compound	space group	theory	mean electron mass [m_e]
CaReN3	C2/c	ML-r2SCAN	2.8